Estimates for ideal, clean interfaces

compound; functional; remark; result
Fm-3m HoS(100) on Pmmn Ag3Sn(001); ML-r2SCAN+rVV10; -; work of interfacial separation 1.26 J m-2
cubic InP(100) on a monoclinic NdSe2(100) substrate; ML-r2SCAN+rVV10; -; work of interfacial separation 0.85 J m-2
hexagonal PdTe(10-11) on a bcc Ta(110) substrate; ML-r2SCAN+rVV10; -; work of interfacial separation 3.05 J m-2
bcc Cs(110) on a rhombohedral SrCN2(11-20) substrate; ML-r2SCAN+rVV10; this method failed a lab check: work of separation; work of interfacial separation 0.46 J m-2
spinel-type ZnAl2O4(001) with a Cu(111) overlayer; ML-r2SCAN+rVV10; this method failed a lab check: a work of adhesion's change between two substrates; work of separation (WoS) 0.93 J m-2
chalcopyrite MgGeP2(101) on a tetragonal TlInSe2(211) substrate; ML-r2SCAN+rVV10; -; work of interfacial separation 0.73 J m-2
hexagonal MnAs(10-10) on a TiO2(101) [P42/mnm] substrate; ML-r2SCAN+rVV10; this method failed a lab check: work of separation; work of interfacial separation 0.54 J m-2
Sc-terminated aluminium diboride-type ScB2(0001) with a La(111) overlayer; ML-r2SCAN+rVV10; this method has passed no lab check, and failed one on pairs that react; work of separation (WoS) 2.07 J m-2
Pm-3m CoAl(110) on P4/mmm CuAu(101); ML-r2SCAN+rVV10; -; work of interfacial separation 3.07 J m-2
hexagonal Re(10-11) on a hexagonal Be(10-10) substrate; ML-r2SCAN+rVV10; -; work of interfacial separation 5.23 J m-2
C15 YNi2(100) on a cubic LiCl(100) substrate; ML-r2SCAN+rVV10; this method failed a lab check: work of separation; work of interfacial separation 0.6 J m-2
Cmcm Zr3AlN(001) on Fm-3m Au(111); ML-r2SCAN+rVV10; -; work of interfacial separation 3.27 J m-2
Pnma Ni2Ge(001) on P63/mmc Ru(10-10); ML-r2SCAN+rVV10; -; work of interfacial separation 4.34 J m-2
Im-3m Ra(100) on Fd-3m MgAl2O4(100); ML-r2SCAN+rVV10; this method failed a lab check: work of separation; work of interfacial separation 1.49 J m-2
trigonal Ta2C(0001) on a hexagonal TaS2(0001) substrate; ML-r2SCAN+rVV10; -; work of interfacial separation 2.84 J m-2
body-centered tetragonal In(101) on a hexagonal PtSb(10-10) substrate; ML-r2SCAN+rVV10; -; work of interfacial separation 1.31 J m-2
cubic V3Ge(100) on an AuCu3-type TmIn3(110) substrate; ML-r2SCAN+rVV10; -; work of interfacial separation 2.63 J m-2
marcasite-type NiSb2(010) on a tetragonal SnO(001) substrate; ML-r2SCAN+rVV10; this method failed a lab check: work of separation; work of interfacial separation 0.44 J m-2
bcc Nb(111) on a tetragonal NbAs(103) substrate; ML-r2SCAN+rVV10; -; work of interfacial separation 3.18 J m-2
orthorhombic ZrGe2(010) on a tetragonal BaMoO4(001) substrate; ML-r2SCAN+rVV10; this method failed a lab check: work of separation; work of interfacial separation 0.95 J m-2
P63/mmc Ti(10-10) on Fd-3m LuIr2(110); ML-r2SCAN+rVV10; -; work of interfacial separation 5.58 J m-2
SiC(110) [F-43m] on a monoclinic ZnSiO3(110) substrate; ML-r2SCAN+rVV10; -; work of interfacial separation 2.26 J m-2
P-6m2 NbN(10-10) on I-43m Li3NbO4(100); ML-r2SCAN+rVV10; this method failed a lab check: work of separation; work of interfacial separation 1.72 J m-2
I4/mcm Nb5Ge3(110) on I4/m Nb5Se4(110); ML-r2SCAN+rVV10; -; work of interfacial separation 2.23 J m-2
hexagonal Ti2InN(0001) on a hexagonal Ti(0001) substrate; ML-r2SCAN+rVV10; -; work of interfacial separation 4.53 J m-2
P-6m2 WC(11-20) on P-62m Pd2Si(0001); ML-r2SCAN+rVV10; -; work of interfacial separation 3.64 J m-2
hexagonal ZrB2(10-11) on a cubic YH2(110) substrate; ML-r2SCAN+rVV10; -; work of interfacial separation 1.96 J m-2
Pm-3n V3Si(100) on Fm-3m LaSb(100); ML-r2SCAN+rVV10; -; work of interfacial separation 2.55 J m-2
1T-PtTe2(0001) on a monoclinic ZrTe3(001) substrate; ML-r2SCAN+rVV10; -; work of interfacial separation 0.33 J m-2
Pm-3m YbPd(110) on P-3m1 CaMg2Bi2(0001); ML-r2SCAN+rVV10; this method failed a lab check: work of separation; work of interfacial separation 1.38 J m-2
Pnnm NiSb2(101) on P63/mmc PtSn(10-11); ML-r2SCAN+rVV10; -; work of interfacial separation 1.9 J m-2
B-terminated aluminium diboride-type MgB2(10−14) with a Cd(0001) overlayer; ML-r2SCAN+rVV10; this method has passed no lab check, and failed one on pairs that react; work of separation (WoS) 1.17 J m-2